Machine-learning estimates, not calculations

With surrogate r2SCAN+rVV10, we obtain for CoSi(110) on Nd(0001) a work of separation of 3.15 J m-2.
Calculations on Fd-3m LaNi2(111) on P63/mmc Hf2S(0001) with surrogate r2SCAN+rVV10 yield a work of separation of 2.79 J m-2.
Calculations on ZnAl2O4(111) on Cu2CdSnS4(103) with surrogate r2SCAN+rVV10 yield a work of separation of 1.9 J m-2.
Calculations on Ni3Se2(11-20) on TiSi2(001) (Fddd) with surrogate r2SCAN+rVV10 yield a work of separation of 3.79 J m-2.
With surrogate r2SCAN+rVV10, we obtain for HfMo2(100) on BiO2(100) (remark: this method failed a lab check: work of separation) a work of separation of 6.82 J m-2.
Calculations on P21/c PrCuS2(001) on C2/c GdNbO4(110) with surrogate r2SCAN+rVV10 yield a work of separation of 0.89 J m-2.
With surrogate r2SCAN+rVV10, we obtain for TeO2(101) on Li3Sb(100) a work of separation of 1.9 J m-2.
Calculations on P63/mmc Zr2InN(0001) on P-3m1 MgBe2N2(0001) with surrogate r2SCAN+rVV10 (remark: this method failed a lab check: work of separation) yield a work of separation of 1.38 J m-2.
With surrogate r2SCAN+rVV10, we obtain for ZrB2(11-20) on Hf2Ge(112) a work of separation of 4.23 J m-2.
With surrogate r2SCAN+rVV10, we obtain for Pnma NiGe(011) on Pmmn Cu3Sn(001) a work of separation of 2.09 J m-2.
With surrogate r2SCAN+rVV10, we obtain for P63/mmc Be(0001) on Pm-3m Ni3Ge(110) a work of separation of 4.34 J m-2.
With surrogate r2SCAN+rVV10, we obtain for Fm-3m Ca(100) on C2/m Ni3Sn4(20-1) a work of separation of 2.1 J m-2.
Calculations on P-4m2 CdZnTe2(112) [zincblende (110)] on Pca21 PtGeSe(010) with surrogate r2SCAN+rVV10 yield a work of separation of 0.57 J m-2.
Calculations on ZrH2(112) on SiO2(001) (P4_12_12) with surrogate r2SCAN+rVV10 (remark: this method failed a lab check: work of separation) yield a work of separation of 2.25 J m-2.
With surrogate r2SCAN+rVV10, we obtain for MgCl2(0001) on NiBr2(0001) a work of separation of 0.23 J m-2.
With surrogate r2SCAN+rVV10, we obtain for an Ag(001) coating on molybdite-type MoO3(100) (remark: this method failed a lab check: a work of adhesion's change between two substrates) a work of separation of 0.86 J m-2.